These calculated values have been blurred a little, so none is exact

{"compound": "wurtzite GaN", "space_group": "P63mc", "system": "Si on Ga's site next to a vacancy of Ga", "method": "approximate hybrid DFT (HSE06)", "E_bind (isolated defects minus complex) for Si_Ga^{+} + V_Ga^{0} ⇌ (Si_Ga-V_Ga)^{+} [eV]": 0.34}
{"compound": "2H-WS2", "space_group": "P63/mmc", "system": "Ta on W's site next to a vacancy of W", "method": "approximate hybrid DFT (HSE06)", "E_bind (isolated defects minus complex) for Ta_W^{-} + V_W^{0} ⇌ (Ta_W-V_W)^{-} [eV]": 0.57}
{"compound": "beta-Si3N4", "space_group": "P63/m", "system": "Mg on Si's site next to a vacancy of N", "method": "approximate hybrid DFT (HSE06)", "E_bind (isolated defects minus complex) for Mg_Si^{2-} + V_N^{-} ⇌ (Mg_Si-V_N)^{3-} [eV]": -0.22}
{"compound": "zincblende indium phosphide", "system": "S_P-H_i associate", "method": "approximate hybrid DFT (HSE06)", "E_bind (isolated defects minus complex) for Fermi energy at the valence band edge [eV]": -0.43}
{"compound": "w-aluminum nitride", "system": "Li_Al-Si_Al associate", "method": "approximate hybrid DFT (HSE06)", "E_bind (isolated defects minus complex) for Fermi energy at the conduction band edge [eV]": 1.28}
{"compound": "monoclinic HfO2", "space_group": "P21/c", "system": "La on Hf's site next to Lu on Hf's site", "method": "approximate hybrid DFT (HSE06)", "E_bind (isolated defects minus complex) for Fermi energy at mid-gap [eV]": 0.18}
{"compound": "4H-SiC", "space_group": "P63mc", "system": "Al on Si's site next to Be on Si's site", "method": "approximate hybrid DFT (HSE06)", "E_bind (isolated defects minus complex) for Al_Si^{-} + Be_Si^{2-} ⇌ (Al_Si-Be_Si)^{3-} [eV]": -0.63}
{"compound": "zincblende aluminum arsenide", "space_group": "F-43m", "system": "Be_Al-C_As associate", "method": "approximate hybrid DFT (HSE06)", "remark": "Be_Al–C_As(0) may not be converged", "E_bind (isolated defects minus complex) for Be_Al^{-} + C_As^{-} + 2 h⁺ ⇌ (Be_Al-C_As)^{0} [eV]": -0.6}
{"compound": "alpha-Al2O3", "space_group": "R-3c", "system": "Ga on Al's site next to N on O's site", "method": "approximate hybrid DFT (HSE06)", "E_bind (isolated defects minus complex) for Ga_Al^{0} + N_O^{-} ⇌ (Ga_Al-N_O)^{-} [eV]": 0.33}
{"compound": "m-zirconia", "system": "Ge_Zr-V_Zr associate", "method": "approximate hybrid DFT (HSE06)", "remark": "Ge_Zr–v_Zr(-6) may not be converged; v_Zr can rearrange into a lower defect", "E_bind (isolated defects minus complex) for Ge_Zr^{2-} + V_Zr^{4-} ⇌ (Ge_Zr-V_Zr)^{6-} [eV]": -0.69}
{"compound": "zincblende gallium phosphide", "space_group": "F-43m", "system": "S_P-S_P associate", "method": "approximate hybrid DFT (HSE06)", "E_bind (isolated defects minus complex) for Fermi energy at mid-gap [eV]": -0.56}
{"compound": "diamond-cubic Ge", "space_group": "Fd-3m", "system": "Sb on Ge's site next to Sn on Ge's site", "method": "approximate hybrid DFT (HSE06)", "E_bind (isolated defects minus complex) for Sb_Ge^{+} + Sn_Ge^{0} ⇌ (Sb_Ge-Sn_Ge)^{+} [eV]": -0.12}
{"compound": "boron nitride", "space_group": "F-43m", "system": "C_N-S_N associate", "method": "approximate hybrid DFT (HSE06)", "E_bind (isolated defects minus complex) for neutral defects [eV]": 5.52}
{"compound": "alpha-quartz germanium dioxide", "space_group": "P3121", "system": "N_O-P_Ge associate", "method": "approximate hybrid DFT (HSE06)", "E_bind (isolated defects minus complex) for N_O^{-} + P_Ge^{+} ⇌ (N_O-P_Ge)^{0} [eV]": 1.54}
{"compound": "hexagonal La2O3", "space_group": "P-3m1", "system": "Hf on La's site next to a vacancy of La", "method": "approximate hybrid DFT (HSE06)", "remark": "a level of Hf_La(0) may be missing", "E_bind (isolated defects minus complex) for Hf_La^{0} + V_La^{3-} ⇌ (Hf_La-V_La)^{3-} [eV]": 0.08}
{"compound": "diamond cubic silicon", "space_group": "Fd-3m", "system": "P_Si-Zn_Si associate", "method": "approximate hybrid DFT (HSE06)", "E_bind (isolated defects minus complex) for P_Si^{+} + Zn_Si^{-} ⇌ (P_Si-Zn_Si)^{0} [eV]": 1.44}
{"compound": "IGZO", "space_group": "P2/m", "system": "N_O-W_In associate, an ordered alloy", "method": "approximate hybrid DFT (HSE06)", "E_bind (isolated defects minus complex) for neutral defects [eV]": 2.06}
{"compound": "ordered Hf0.5Zr0.5O2", "space_group": "Pc", "system": "Al_Hf-Ti_Hf associate, an ordered alloy", "method": "approximate hybrid DFT (HSE06)", "remark": "Al_Hf–Ti_Hf can rearrange into a lower defect", "E_bind (isolated defects minus complex) for Al_Hf^{-} + Ti_Hf^{2-} ⇌ (Al_Hf-Ti_Hf)^{3-} [eV]": -0.07}
{"compound": "zircon-type hafnium silicate", "system": "B_Si-F_O associate", "method": "approximate hybrid DFT (HSE06)", "E_bind (isolated defects minus complex) for Fermi energy at mid-gap [eV]": 2.04}
{"compound": "C-type yttrium oxide", "system": "N_O-V_Y associate", "method": "approximate hybrid DFT (HSE06)", "E_bind (isolated defects minus complex) for Fermi energy at mid-gap [eV]": 1}
{"compound": "zincblende zinc sulfide", "space_group": "F-43m", "system": "V_Zn-V_Zn associate", "method": "approximate hybrid DFT (HSE06)", "remark": "v_Zn–v_Zn can rearrange into a lower defect", "E_bind (isolated defects minus complex) for V_Zn^{2-} + V_Zn^{-} ⇌ (V_Zn-V_Zn)^{3-} [eV]": -0.04}
{"compound": "2H-MoS2", "space_group": "P63/mmc", "system": "vacancy of S next to a vacancy of S", "method": "approximate hybrid DFT (HSE06)", "E_bind (isolated defects minus complex) for neutral defects [eV]": -0.34}
{"compound": "monoclinic gallium oxide", "system": "Li_Ga-Ti_Ga associate", "method": "approximate hybrid DFT (HSE06)", "E_bind (isolated defects minus complex) for Fermi energy at mid-gap [eV]": 1.02}
{"compound": "zircon (ZrSiO4)", "system": "La_Zr-P_Si associate", "method": "approximate hybrid DFT (HSE06)", "E_bind (isolated defects minus complex) for La_Zr^{-} + P_Si^{+} ⇌ (La_Zr-P_Si)^{0} [eV]": 0.51}
{"compound": "wurtzite BeO", "space_group": "P63mc", "system": "vacancy of O next to interstitial H", "method": "approximate hybrid DFT (HSE06)", "E_bind (isolated defects minus complex) for V_O^{2+} + H_i^{+} ⇌ (V_O-H_i)^{3+} [eV]": -1.17}
{"compound": "ZnTe", "space_group": "F-43m", "system": "Al on Zn's site next to interstitial H", "method": "approximate hybrid DFT (HSE06)", "E_bind (isolated defects minus complex) for Fermi energy at mid-gap [eV]": 1.25}
{"compound": "anatase titanium dioxide", "system": "Al_Ti-V_O associate", "method": "approximate hybrid DFT (HSE06)", "E_bind (isolated defects minus complex) for Fermi energy at mid-gap [eV]": 0.49}